Learned estimates of DFT results (not calculations)

With ML-r2SCAN+rVV10, we obtain for the orthorhombic As2O5 (100)/cubic SiGe (110) interface an interface dipole potential of 1.36 eV. Calculations on the hexagonal Ta2AlC (0001)/rhombohedral Sr2NI (11-20) interface, fit 2 with ML-r2SCAN+rVV10 yield an interface dipole potential of 3.14 eV. With ML-r2SCAN+rVV10, we obtain for Fm-3m NaI(110) on Fdd2 PtF4(100), fit 2 an interface dipole potential of -3.55 eV. Calculations on Pnma Sb2S3(100) on Fm-3m Na2S(111) with ML-r2SCAN+rVV10 yield an interface dipole potential of 0.79 eV. With ML-r2SCAN+rVV10, we obtain for the tetragonal MgF2 (110)/orthorhombic MoO3 (100) interface an interface dipole potential of 0.54 eV. With ML-r2SCAN+rVV10, we obtain for the tetragonal Sr4P2O (001)/rhombohedral NaInSe2 (01-12) interface an interface dipole potential of -1.08 eV. With ML-r2SCAN+rVV10, we obtain for the trigonal La2O3 (0001)/tetragonal InGaP2 (100) [zincblende (110)] interface an interface dipole potential of -1.52 eV. With ML-r2SCAN+rVV10, we obtain for P4/nmm HfSiS(001) on I4/mcm SrS2(001) an interface dipole potential of -0.09 eV.